Approximate values: calculated results with some random noise added.

Within the approximate DFT-HSE06 approximation, the bulk-to-interface segregation energy ΔE_seg (AlN bulk reference) for interfacial N-site S in the AlN/GaN(0001) heterostructure (impurity sheet density 2.85×10¹⁴ cm⁻²) takes the value -0.53 eV.
The entry for Mg_Ge or Mg_Si at the Si0.5Ge0.5/Ge(001) heterointerface (impurity sheet density 0.78×10¹⁴ cm⁻²) (remark: the alloy is an ordered stand-in) records the approximate DFT-r2SCAN bulk-to-interface segregation energy ΔE_seg (Si0.5Ge0.5 bulk reference) as about -0.43 eV.
Evaluating the solute segregation energy ΔE_seg referenced to a bulk-like site in Si for Tl in place of Ge or Si at the interface of Si0.5Ge0.5 on Si(001) (0.84×10¹⁴ per cm²) (remark: the alloy is an ordered stand-in) with approximate DFT-r2SCAN gives -0.20 eV.
As for H_i at the Si0.5Ge0.5/Si(111) heterointerface (impurity sheet density 0.65×10¹⁴ cm⁻²) (remark: the alloy is an ordered stand-in), the bulk-to-interface segregation energy ΔE_seg (Si0.5Ge0.5 bulk reference) with approximate DFT-r2SCAN comes out at about 0.0 eV.
For O_i at the GaP/Si(001) heterointerface (impurity sheet density 0.84×10¹⁴ cm⁻²), approximate DFT-r2SCAN gives the solute segregation energy ΔE_seg referenced to a bulk-like site in Si as -0.2 eV.
We consider substitutional Se on Ge or Si sites at the Si/Si0.75Ge0.25(001) heterointerface (impurity sheet density 1.66×10¹⁴ cm⁻²) (remark: the alloy is an ordered stand-in), for which the approximate DFT-HSE06 solute segregation energy ΔE_seg referenced to a bulk-like site in Si is about -0.05 eV.
The approximate DFT-r2SCAN result for the solute segregation energy ΔE_seg referenced to a bulk-like site in Si of Sb substituting for Ge or Si at the Si0.5Ge0.5/Si(001) heterointerface (impurity sheet density 0.84×10¹⁴ cm⁻²) (remark: the alloy is an ordered stand-in) is 0.01 eV.
At the approximate DFT-HSE06 level, the bulk-to-interface segregation energy ΔE_seg (InP bulk reference) for the Sb-for-As or Sb-for-P substitution at the heterointerface of In0.5Ga0.5As on (001)-oriented InP (impurity sheet density 1.43×10¹⁴ cm⁻²) is -0.08 eV.
